crystal, method, remark, static dielectric constant ε_0
"melt-quenched amorphous Mo–Te–Se (35 at.% Mo, 46 at.% Te and 19 at.% Se)", ML-r2SCAN, a learned potential made the glass, 17.3
amorphous Nb60Sr40 oxide, ML-r2SCAN, a learned potential made the glass, 16.6
"melt-quenched amorphous Si-Te-Al-O-N (cation ratio Si:Te:Al = 70:15:15, N/(N+O) = 0.45)", ML-r2SCAN, a learned potential made the glass, 7.9
amorphous Hf88Ba12 oxide, ML-r2SCAN, a learned potential made the glass, 17.8
melt-quenched amorphous Ga-Sn-In-O (cation ratio Ga:Sn:In = 47:36:17), ML-r2SCAN, a learned potential made the glass, 13.7
"melt-quenched amorphous lutetium lanthanum aluminum oxide (La/(Lu+La+Al) = 0.22, Al/(Lu+La+Al) = 0.13)", ML-r2SCAN, a learned potential made the glass, 16.8
amorphous Si47B43Ti10 oxide, ML-r2SCAN, a learned potential made the glass, 4.23
"melt-quenched amorphous Hf-Na-O-N (cation ratio Hf:Na = 80:20, N/(N+O) = 0.25)", ML-r2SCAN, a learned potential made the glass, 19.2